Machine-learning estimates, not calculations

Compound & Space group & Case & Functional & Remark & Result \\
\hline
ZrHfO$_{4}$ & Pc, no. 7 & W$_{Zr}$-Na$_{i}$ pair, ordered alloy structure & surrogate HSE06 & shallow levels aren't counted & (2+/3+) defect level above the top of the valence band 3.05 eV \\
monoclinic ZrO2 & P21/c & C on Zr's site next to interstitial Cr & ML-predicted HSE06 & shallow levels aren't counted & (2+/3+) defect level above the top of the valence band 1.87 eV \\
beta-Si$_{3}$N$_{4}$ & P6$_{3}$/m, no. 176 & N$_{Si}$-P$_{N}$ pair & estimated HSE06 & shallow levels aren't counted & (-/0) defect level above the top of the valence band 2.35 eV \\
4H-SiC & - & F$_{i}$-Li$_{i}$ pair & ML-predicted HSE06 & shallow levels aren't counted & (0/2+) defect level above the top of the valence band 0.56 eV \\